Surrogate-model predictions for real and hypothetical materials (not simulated directly).

With ML-r2SCAN, we obtain for orthorhombic BaGd₂ZnO₅ in Pnma an average electron effective mass of 1.3 m_e.